trigonal CaSc4B4ON2 (P3m1, trigonal) was studied in ML-r²SCAN, where its shear modulus equals 150 GPa. monoclinic Zr8Co12CuPt7 (C2/m, monoclinic) was studied in ML-r²SCAN, where its shear modulus equals 72 GPa.